crystal & symmetry & method & energy of formation [eV per atom] \\
\hline
Mg9Ca6Ge5O25 & I-4 & ML-r²SCAN+U & -2.78 \\
Ir9YCa2 & R-3m & ML-r²SCAN & -0.46 \\
BaTa2CrGaSn9 & P4/mmm & ML-r²SCAN & -0.06 \\
AlRh2Ca2 & C2/c & ML-r²SCAN & -0.67 \\
Bi2Y2Te & P4/nmm & ML-r²SCAN & -1.09 \\
Rh5TaTi6 & Immm & ML-r²SCAN & -0.69 \\
WSc2N4 & R-3 & ML-r²SCAN & -1.42 \\
ThLi3Ge2 & P3m1 & ML-r²SCAN & -0.56 \\
GaAu5La6 & Immm & ML-r²SCAN & -0.81 \\
Ba3AgCoO6 & C2/m & ML-r²SCAN & -1.98 \\
CaTi4O9 & P2221 & ML-r²SCANh & -3.38 \\
Cu2In3Al & Fddd & ML-r²SCAN & -0.03 \\
Ru2CoSc3 & P4/mmm & ML-r²SCAN & -0.48 \\
PdNi2Ta2 & P4/mbm & ML-r²SCAN & -0.31 \\
NiCr3Ta2Sc6Ge12 & Pmm2 & ML-r²SCAN & -0.51 \\
Ni43Se6 & Cmm2 & ML-r²SCAN+rVV10 & -0.02 \\